LaGaO3/KTa0.5Nb0.5O3 on KTa0.5Nb0.5O3(001) by an ML model of a dielectric-dependent hybrid + SOC (remark: this method failed a lab check) → conduction band step from the first layer to the second layer -2.2 eV
β-AlInxGa1−xO3 (x = 0.5)/β-Al0.75In0.5Ga0.75O3 interface, pseudomorphic on β-AlIn0.25Ga0.75O3(001) by an ML model of a dielectric-dependent hybrid + SOC (remark: this method failed a lab check) → conduction band step from the first layer to the second layer -0.1 eV
β-Al0.5In0.25Ga1.25O3/β-Al1.5In0.25Ga0.25O3 on β-Ga2O3(010) by an ML model of a dielectric-dependent hybrid + SOC (remark: this method failed a lab check) → conduction band step from the first layer to the second layer 0.7 eV
NaTaO3/Sr0.5Ca0.5Sn0.25Ti0.75O3 on SrTiO3(001) by an ML model of a dielectric-dependent hybrid + SOC (remark: this method failed a lab check) → conduction band step from the first layer to the second layer -0.2 eV
β-Ga2O3/β-(AlxIn1−x)2O3 (x = 0.75) interface, pseudomorphic on β-Al0.25Ga1.75O3(010) by an ML model of a dielectric-dependent hybrid + SOC (remark: this method failed a lab check) → conduction band step from the first layer to the second layer 0.8 eV
K0.5Ag0.5NbO3/SrSnO3 on SrHf0.5Ge0.5O3(001) by an ML model of a dielectric-dependent hybrid + SOC (remark: this method failed a lab check) → conduction band step from the first layer to the second layer 0.8 eV
β-Ga2O3/β-Al0.75Sc1.25O3 on β-AlGaO3(−201) by an ML model of a dielectric-dependent hybrid + SOC (remark: this method failed a lab check) → conduction band step from the first layer to the second layer 1.5 eV
PbZrxTi1−xO3 (x = 0.75)/KxAg1−xNbO3 (x = 0.5) interface, pseudomorphic on PrScO3(001) by an ML model of a dielectric-dependent hybrid + SOC (remark: this method failed a lab check) → conduction band step from the first layer to the second layer -1.1 eV
β-Al1.25In0.5Ga0.25O3/β-Al1.25In0.25Ga0.5O3 on β-Al1.25Ga0.75O3(001) by an ML model of a dielectric-dependent hybrid + SOC (remark: this method failed a lab check) → conduction band step from the first layer to the second layer 0.3 eV
AgNbO3/KTaxNb1−xO3 (x = 0.5) interface, pseudomorphic on NaNbO3(001) by an ML model of a dielectric-dependent hybrid + SOC (remark: this method failed a lab check) → conduction band step from the first layer to the second layer 0.2 eV
PbSnO3/PbZrO3 on KNbO3(001) by an ML model of a dielectric-dependent hybrid + SOC (remark: this method failed a lab check) → conduction band step from the first layer to the second layer 0.4 eV
BiLuO3/BaTiO3 interface, pseudomorphic on YScO3(001) by an ML model of a dielectric-dependent hybrid + SOC (remark: this method failed a lab check) → conduction band step from the first layer to the second layer -1.3 eV
K0.5Na0.5TaO3/Ba0.5Pb0.5Hf0.75Sn0.25O3 on BaSn0.5Ti0.5O3(001) by an ML model of a dielectric-dependent hybrid + SOC (remark: this method failed a lab check) → conduction band step from the first layer to the second layer 1.1 eV
Ca0.5Pb0.5ZrO3/Ba0.5Pb0.5SnO3 on KTaO3(001) by an ML model of a dielectric-dependent hybrid + SOC (remark: this method failed a lab check) → conduction band step from the first layer to the second layer -2.1 eV
β-(AlxGa1−x)2O3 (x = 0.75)/β-AlGaO3 interface, pseudomorphic on β-Lu2O3(001) by an ML model of a dielectric-dependent hybrid + SOC (remark: this method failed a lab check) → conduction band step from the first layer to the second layer -0.3 eV
β-(InxGa1−x)2O3 (x = 0.25)/β-Al0.5In0.25Ga1.25O3 interface, pseudomorphic on β-Al0.75Ga1.25O3(001) by an ML model of a dielectric-dependent hybrid + SOC (remark: this method failed a lab check) → conduction band step from the first layer to the second layer 0.6 eV